Surrogate-model predictions

crystal & symmetry & case & functional & remark & result \\
\hline
ZnTe & F-43m & As on Zn's site next to interstitial Zn & estimated HSE & - & binding energy (positive if they attract) (As_Zn(+1) + Zn_i(+2) → As_Zn–Zn_i(+3)) -0.36 eV \\
4H-carborundum & - & Li$_{\mathrm{i}}$–C$_{\mathrm{Si}}$ center & ML-HSE & - & binding energy (positive if they attract) (between neutral defects) 0.66 eV \\
diamond cubic elemental silicon & - & Na$_{\mathrm{i}}$–Na$_{\mathrm{i}}$ center & surrogate HSE & shallow levels aren't counted & transition level above valence band (+2/0) 0.98 eV \\
α-gallium mononitride & - & Cl$_{\mathrm{i}}$–Ge$_{\mathrm{Ga}}$ center & surrogate HSE & - & binding energy (positive if they attract) (between neutral defects) 1.22 eV \\
monoclinic ordered Hf$_{0.5}$Zr$_{0.5}$O$_{2}$ & Pc & Y$_{\mathrm{Zr}}$–Ba$_{\mathrm{Zr}}$ center, ordered mixed crystal & estimated HSE & shallow levels aren't counted & transition level below conduction band (+2/+1) 5.15 eV \\
monoclinic ZrO2 & P21/c & Li on Zr's site next to Zn on Zr's site & estimated HSE & - & binding energy (positive if they attract) (Fermi level at the host's own trapped hole's level) 0.72 eV \\
ordered zinc-blende In$_{0.5}$Ga$_{0.5}$As & - & W interstitial migration, +3 charge state & estimated r²SCAN & - & migration barrier 1.27 eV \\
wurtzite beryllium monoxide & - & P interstitial migration, +3 charge state & ML-predicted r²SCAN & - & migration barrier 2.28 eV \\